Estimated by a model fitted to DFT

Within ML-estimated r²SCAN+rVV10, Pt3Ge (101) deposited on Co2MnGa (100) is found to have a work of separation of 4.14 J/m^2. Within ML-estimated r²SCAN+rVV10, I41/amd ScVO4(110) on I41/amd YPO4(110) is found to have a work of separation of 1.52 J/m^2. Si-terminated CoSi (111) with a RuAl (110) overlayer was studied in ML-estimated r²SCAN+rVV10 (remark: this method has passed no lab check, and failed one on pairs that react), where its work of separation equals 3.97 J/m^2.